Approximate values: calculated results with some random noise added.

In approximate DFT (r2SCAN), the segregation energy normalized by the number of defects associated with a Σ3(112) grain boundary in Ir with B in hole 1 is about -1.21 eV.
With exchange and correlation described by approximate DFT (r2SCAN), the partitioning energy (bulk Ge minus bulk Si) for Ga in place of Ge or Si at the interface of Ge on Si(001) (1.69×10¹⁴ per cm²) is about -0.59 eV.
If approximate DFT (r2SCAN) is used for Rh-vacancy-assisted migration of Rh-site In in Rh, the resulting impurity-vacancy binding energy (positive for attraction) is 0.24 eV.
Modelling a pair made of a Ge substitutional on Ga and a Sc substitutional on Ga in GaN with approximate DFT (r2SCAN), one finds that the Eb (positive means attraction) for (Ge_Ga–Sc_Ga)• from Ge_Ga• + Sc_Ga× is about 0.62 eV.
System: Bi in place of Sb at the interface of InAs on GaSb(001) (1.33×10¹⁴ per cm²); functional: approximate hybrid DFT (HSE06); E(Sb site, GaSb atomic layer 3) − E(main interface site): about 0.03 eV.
In the case of the tetragonal PdS(110)/cubic RuSi(110) heterojunction, the valence-band edge of PdS above that of RuSi from approximate r2SCAN+rVV10 with HSE06 band edges is about -0.08 eV.
The approximate HSE06 + SOC prediction for the valence-band edge of In₀.₆₂₅Al₀.₃₇₅As above that of InAs₀.₄₃₇₅P₀.₅₆₂₅ of In0.625Al0.375As/InAs0.4375P0.5625 on In0.8125Al0.1875As(001) is about 0.1 eV.
Approximate HSE06 + SOC puts the valence-band edge of Zn₀.₁₈₇₅Mg₀.₈₁₂₅S above that of MgS₀.₆₈₇₅Se₀.₃₁₂₅ for ZnₓMg₁₋ₓS (x = 0.1875)/MgS₁₋ₓSeₓ (x = 0.3125), coherently strained to (110)-oriented ZnSe at -0.2 eV.
The approximate HSE06 + SOC result for the conduction-band edge of In₀.₃₁₂₅Al₀.₅₆₂₅Ga₀.₁₂₅P above that of GaAs₀.₀₆₂₅P₀.₉₃₇₅ of GaAs₁₋ₓPₓ (x = 0.9375)/In₀.₃₁₂₅Al₀.₅₆₂₅Ga₀.₁₂₅P, coherently strained to (001)-oriented AlP is about -0.36 eV.
Question: For a pair made of a Hf substitutional on Si and a Mg substitutional on Si in alpha-quartz SiO₂ (#154) (remark: the host may rearrange around Hf_Si–Mg_Si(0); the host may rearrange around Mg_Si(0)), what is the Eb (positive means attraction) for (Hf_Si–Mg_Si)× from Hf_Si× + Mg_Si× in approximate hybrid DFT (HSE06)? Answer: about 1.75 eV.
Result for an amorphous Ga₀.₉Hf₀.₁O₁.₅₅/InP gate stack (remark: a learned potential made the glass; this method failed its lab check), approximate r2SCAN with hybrid band edges level, conduction-band edge of Ga₀.₉Hf₀.₁O₁.₅₅ above that of InP: 1.12 eV.
For a system consisting of InₓAl₁₋ₓN (x = 0.1875)/AlₓGa₁₋ₓN (x = 0.0625), coherently strained to (0001)-oriented ZnO (remark: this method failed a lab check: barrier for holes), the approximate HSE06 + SOC valence-band edge of In₀.₁₈₇₅Al₀.₈₁₂₅N above that of Al₀.₀₆₂₅Ga₀.₉₃₇₅N is -0.2 eV.
Within approximate r2SCAN+rVV10 with HSE06 band edges, the conduction-band edge of BN above that of Ca(OH)₂ for a BN/Ca(OH)₂ heterobilayer comes to about -0.33 eV.
We report the approximate DFT (r2SCAN) segregation energy normalized by the number of defects for Ru (10-14) GB structure 2 with O_i at site 2 as -2.33 eV.
If approximate hybrid DFT (HSE06) is used for F on O's site next to S on O's site in monoclinic HfO2 (P21/c) (remark: F_O–S_O(+5) may not be converged; a level of F_O–S_O may be missing), the resulting (3+/5+) defect level above the top of the valence band is about 1.5 eV.
